Estimated by a model fitted to DFT

Calculations on Be (10-11) (P63/mmc)/Ru (10-11) (P63/mmc) with estimated r2SCAN+rVV10 yield a work of separation of 4.97 J/m².
Calculations on I4/mcm Pt3Ge(101) on Fm-3m LiF(100) with estimated r2SCAN+rVV10 (remark: this method failed a lab check: work of separation) yield a work of separation of 0.38 J/m².
Calculations on AgBr (111) (Fm-3m)/Ta3N5 (001) (Cmcm) with estimated r2SCAN+rVV10 yield a work of separation of 1.12 J/m².
With estimated r2SCAN+rVV10, we obtain for CoAl(110) on GaN(11−20) (wurtzite structure) (remark: this method failed its lab check) a work of separation of 2.09 J/m².
Calculations on Fe (110) in contact with Ni2Si (101) with estimated r2SCAN+rVV10 (remark: this method has passed no lab check, and failed one on pairs that react) yield a work of separation of 4.6 J/m².
With estimated r2SCAN+rVV10, we obtain for P4/mmm MnPt(101) on Pn-3m Ag2O(110) (remark: this method failed a lab check: work of separation) a work of separation of 2.61 J/m².
Calculations on CoPt (100) (P4/mmm)/Fe2B (211) (I4/mcm) with estimated r2SCAN+rVV10 yield a work of separation of 4.23 J/m².
Calculations on Pnma NiSi(111) on Pnma Ca2Ge(011) with estimated r2SCAN+rVV10 (remark: this method failed a lab check: work of separation) yield a work of separation of 2.06 J/m².